{"compound": "AuZn6Fe2", "space_group": "C2/m, #12", "method": "ML-r2SCAN meta-GGA", "elastic constant (C12) [GPa]": 95}
{"compound": "BaO4Se", "space_group": "Pmc21, #26", "method": "ML-r2SCAN meta-GGA", "elastic constant (C12) [GPa]": 30}